Estimated by a model fitted to DFT

estimated r2SCAN+rVV10 run on P21/m Pt6Si5(001) on Cmcm YGe3(001) finished: work of separation = 2.48 J m-2
estimated r2SCAN+rVV10 run on I4/mcm Pt₃Ge(101)/P4/nmm NdOCl(001) (remark: this method failed a lab check: work of separation) finished: work of separation = 0.5 J m-2
estimated r2SCAN+rVV10 run on P6₃/mcm Ti₅Si₃(101̄0)/I4̄2d ZnSnSb₂(110) (remark: this method failed a lab check: work of separation) finished: work of separation = 2.33 J m-2
estimated r2SCAN+rVV10 run on I4/mmm La2BiO2(103) on P63/mmc Mg(0001) finished: work of separation = 0.9 J m-2
estimated r2SCAN+rVV10 run on W₅Si₃(101) (W5Si3 structure)/W(110) interface (remark: this method has passed no lab check, and failed one on pairs that react) finished: work of separation = 4.97 J m-2
estimated r2SCAN+rVV10 run on Fm-3m GdSb(100) on P63/mmc TiSe(10-10) finished: work of separation = 1.24 J m-2
estimated r2SCAN+rVV10 run on Fm3̄m Al(111)/P6₃/mmc LiNbO₂(0001) (remark: this method failed a lab check: work of separation) finished: work of separation = 0.67 J m-2
estimated r2SCAN+rVV10 run on P-6m2 NbN(10-12) on Pmn21 Cu2ZnSiS4(010) (remark: this method failed a lab check: work of separation) finished: work of separation = 2.02 J m-2
estimated r2SCAN+rVV10 run on P63/mmc Ru(0001) on P-3m1 Ta2C(10-10) finished: work of separation = 5.92 J m-2
estimated r2SCAN+rVV10 run on P4/mmm Ba₂Nb₅O₉(001)/P6₃/mmc NiSb(101̄1) finished: work of separation = 1.44 J m-2
estimated r2SCAN+rVV10 run on P4/nmm NdOBr(001)/Fm3̄m PbSe(100) finished: work of separation = 0.25 J m-2
estimated r2SCAN+rVV10 run on Pbam Ru₅Si₃(010)/Fm3̄m NbC(100) finished: work of separation = 2.95 J m-2
estimated r2SCAN+rVV10 run on P6/mmm La₁₀Si₈O₃(101̄0)/F4̄3m NiMnSb(110) finished: work of separation = 1.96 J m-2
estimated r2SCAN+rVV10 run on C2/m Ga₄GeO₈(201̄)/P6₃/mmc BaAgP(0001) finished: work of separation = 1.02 J m-2
estimated r2SCAN+rVV10 run on Pm3̄m NdHg(100)/P6₃/mmc Co(0001) finished: work of separation = 3.3 J m-2
estimated r2SCAN+rVV10 run on P4̄m2 InGaP₂(100) [zincblende (110)]/Immm LiC(011) finished: work of separation = 0.55 J m-2
estimated r2SCAN+rVV10 run on P6₃/mmc Ho(0001)/P6₃/mmc Ti₂AlC(0001) finished: work of separation = 3.15 J m-2
estimated r2SCAN+rVV10 run on Pnma SnSe(100)/P3̄m1 ThCu₂P₂(0001) finished: work of separation = 0.68 J m-2
estimated r2SCAN+rVV10 run on Pm-3m RbAu(110) on Fd-3m CoCr2O4(110) finished: work of separation = 1.27 J m-2
estimated r2SCAN+rVV10 run on P63/mmc Pm(0001) on Fddd TiSi2(001) finished: work of separation = 2.87 J m-2
estimated r2SCAN+rVV10 run on P4/mmm FePt(101)/Pnma ZrGe(010) finished: work of separation = 3.24 J m-2
estimated r2SCAN+rVV10 run on P63/mmc Hf(0001) on Fm-3m HgF2(100) (remark: this method failed a lab check: work of separation) finished: work of separation = 5.91 J m-2
estimated r2SCAN+rVV10 run on Fddd TiSi₂(001)/F4̄3m CuI(111)A (remark: this method failed a lab check: work of separation) finished: work of separation = 1.11 J m-2
estimated r2SCAN+rVV10 run on P6₃/mmc Hf(0001)/Fm3̄m Ac(100) finished: work of separation = 2.26 J m-2
estimated r2SCAN+rVV10 run on I-4 BAsO4(100) on Fm-3m RbCl(100) finished: work of separation = 0.21 J m-2
estimated r2SCAN+rVV10 run on Fm-3m SrS(100) on P63mc AlN(10-10) finished: work of separation = 0.81 J m-2
estimated r2SCAN+rVV10 run on Fm3̄m PbS(110)/Pbam Ca₂SnO₄(010) finished: work of separation = 1.31 J m-2
estimated r2SCAN+rVV10 run on P42/n Zr3Si(110) on F-43m GaP(110) (remark: this method failed a lab check: work of separation) finished: work of separation = 2.86 J m-2
estimated r2SCAN+rVV10 run on Fd-3m Si(110) on Pnma LaCrO3(001) finished: work of separation = 2.26 J m-2
estimated r2SCAN+rVV10 run on 4H SiC(0001)B on Fm-3m KCl(100) finished: work of separation = 0.56 J m-2
estimated r2SCAN+rVV10 run on Pnnm NiSb₂(101)/P4₁2₁2 Ti₅Si₄(100) finished: work of separation = 2.45 J m-2
estimated r2SCAN+rVV10 run on Fm3̄m ScAs(100)/R3m NiS(112̄0) finished: work of separation = 1.04 J m-2